Estimates for ideal, clean interfaces

According to estimated r2SCAN+rVV10, R-3m Ba3Nb2O8(0001) on Pbcn CaNb2O6(100) has an ideal work of separation (W_sep) of 1.46 J m⁻².
According to estimated r2SCAN+rVV10, rhombohedral ZnTiO3(0001) with an orthorhombic Pd2B(101) overlayer (remark: this method failed a lab check: work of separation) has an ideal work of separation (W_sep) of 1.03 J m⁻².
According to estimated r2SCAN+rVV10, Nb(110) in contact with KMgF3(110) (remark: this method failed a lab check: a work of adhesion's change between two substrates) has a separation work of 0.74 J m⁻².
According to estimated r2SCAN+rVV10, loellingite FeAs2(010) with a rhombohedral Al2O3(01-12) overlayer has an ideal work of separation (W_sep) of 0.5 J m⁻².
According to estimated r2SCAN+rVV10, hexagonal PdTe(10-11) with a tetragonal TiAlN2(110) [rock salt (100)] overlayer has an ideal work of separation (W_sep) of 1.29 J m⁻².
At the estimated r2SCAN+rVV10 level, hexagonal Mo2GaC(10-10) with a CsCl-type PrHg(110) overlayer shows an ideal work of separation (W_sep) of 1.92 J m⁻².
At the estimated r2SCAN+rVV10 level, P4/nmm BiOBr(001) on Pa-3 MgSe2(100) shows an ideal work of separation (W_sep) of 0.22 J m⁻².
At the estimated r2SCAN+rVV10 level, rock-salt KH(100) with a spinel MgIn2S4(100) overlayer shows an ideal work of separation (W_sep) of 0.38 J m⁻².
According to estimated r2SCAN+rVV10, P4/nmm BiOF(001) on 4H SiC(11-20) has an ideal work of separation (W_sep) of 1.99 J m⁻².
At the estimated r2SCAN+rVV10 level, hexagonal CdS(0001)A with a rhombohedral Ba2NF(0001) overlayer shows an ideal work of separation (W_sep) of 0.92 J m⁻².
At the estimated r2SCAN+rVV10 level, P-6m2 WC(10-11) on Fm-3m Na2S(110) (remark: this method failed a lab check: work of separation) shows an ideal work of separation (W_sep) of 1.13 J m⁻².
According to estimated r2SCAN+rVV10, orthorhombic YCuS2(001) with a tetragonal TaO2(100) overlayer (remark: this method failed a lab check: work of separation) has an ideal work of separation (W_sep) of 0.46 J m⁻².
At the estimated r2SCAN+rVV10 level, MAX-phase Ti2GaN(0001) with a cubic LuMg(111) overlayer shows an ideal work of separation (W_sep) of 2.91 J m⁻².
According to estimated r2SCAN+rVV10, B2 TiTc(111) with a fcc Pd(100) overlayer has an ideal work of separation (W_sep) of 4.88 J m⁻².
According to estimated r2SCAN+rVV10, B2 TiRe(110) with an orthorhombic Ti9Se2(010) overlayer has an ideal work of separation (W_sep) of 3.52 J m⁻².
At the estimated r2SCAN+rVV10 level, cubic Pd3Sn(100) with a TaN(11-20) [P-62m] overlayer shows an ideal work of separation (W_sep) of 2.35 J m⁻².
According to estimated r2SCAN+rVV10, Amm2 KNbO3(100) on F-43m AlP(100) has an ideal work of separation (W_sep) of 1.13 J m⁻².
At the estimated r2SCAN+rVV10 level, rock-salt CdO(100) with a CsCl-type YbPd(110) overlayer (remark: this method failed a lab check: work of separation) shows an ideal work of separation (W_sep) of 1.96 J m⁻².
According to estimated r2SCAN+rVV10, Pt(001) on MoO2(−101) (tugarinovite structure) (remark: this method has passed no lab check, and failed one on pairs that react) has a separation work of 1.68 J m⁻².
According to estimated r2SCAN+rVV10, tetragonal BaO2(110) with a bcc Na(100) overlayer (remark: this method failed a lab check: work of separation) has an ideal work of separation (W_sep) of 0.44 J m⁻².
According to estimated r2SCAN+rVV10, hexagonal Nb4AlC3(0001) with a Td-TaIrTe4(001) overlayer has an ideal work of separation (W_sep) of 1.68 J m⁻².
At the estimated r2SCAN+rVV10 level, trigonal CaMg2N2(0001) with a cubic SrS(100) overlayer shows an ideal work of separation (W_sep) of 0.56 J m⁻².
According to estimated r2SCAN+rVV10, orthorhombic InI(111) with a cubic Tl2PtCl6(110) overlayer has an ideal work of separation (W_sep) of 0.26 J m⁻².
At the estimated r2SCAN+rVV10 level, Cu(111) in contact with HfSi(210) (remark: this method has passed no lab check, and failed one on pairs that react) shows a separation work of 2.98 J m⁻².
At the estimated r2SCAN+rVV10 level, tetragonal Ni2B(101) with a trigonal TiTe2(0001) overlayer shows an ideal work of separation (W_sep) of 1.45 J m⁻².
At the estimated r2SCAN+rVV10 level, Fm-3m Ac(110) on Pnnm FeAs2(010) (remark: this method failed a lab check: work of separation) shows an ideal work of separation (W_sep) of 2.09 J m⁻².
According to estimated r2SCAN+rVV10, monoclinic HfSe3(101) with a hexagonal CaP(10-10) overlayer has an ideal work of separation (W_sep) of 1.17 J m⁻².
According to estimated r2SCAN+rVV10, tetragonal Bi2O2Te(103) with a tetragonal BaTiO3(210) overlayer has an ideal work of separation (W_sep) of 1.19 J m⁻².
At the estimated r2SCAN+rVV10 level, orthorhombic TiGe2(010) with a hexagonal HfB2(10-11) overlayer shows an ideal work of separation (W_sep) of 2.77 J m⁻².
According to estimated r2SCAN+rVV10, cubic LaS(100) with a tetragonal FePt(001) overlayer has an ideal work of separation (W_sep) of 1.89 J m⁻².
At the estimated r2SCAN+rVV10 level, P4/mmm TiAlN2(001) [rock salt (100)] on P-62m SrAs(10-10) (remark: this method failed a lab check: work of separation) shows an ideal work of separation (W_sep) of 1.14 J m⁻².
According to estimated r2SCAN+rVV10, P6/mmm YSi2(10-10) on P6/mmm LaCu2(10-10) has an ideal work of separation (W_sep) of 2.78 J m⁻².